Estimated by a model fitted to DFT

| formula | symmetry | case | method | remark | result |
|---|---|---|---|---|---|
| alpha-quartz GeO2 | - | S(O)-F(i) complex | ML-estimated HSE06 hybrid DFT | shallow levels aren't counted | (0/+1) charge transition level above the VBM 2.83 eV |
| beta-Ga2O3 | C2/m | B on Ga's site next to interstitial Ga | estimated HSE06 hybrid DFT | shallow levels aren't counted | (+1/+3) charge transition level above the VBM 3.38 eV |